ML-r2SCAN+rVV10 predicts that amorphous In89Ge6Sr5 oxide (remark: a learned potential made the glass) has a mass density (ρ) of 6.62 g/cc.
ML-r2SCAN+rVV10 gives H3PdPt2 [P4] an estimated bandgap of 0.00 eV.
ML-r²SCAN predicts that Zr31PbO64 [No. 111] has an electron band mass of 1.33 m0.
ML-r2SCAN+rVV10 gives the (100) surface of Ba5Al2Bi6 [Pbam] an electron work function of 3.14 eV.